Estimated by a model fitted to DFT

[estimated r2SCAN+rVV10] Rb2S(111)/SrMg2Bi2(10-11) interface: ideal work of separation = 0.4 J m-2
[estimated r2SCAN+rVV10] Fd-3m YIr2(100) on Fm-3m LaSb(100): ideal work of separation = 2.1 J m-2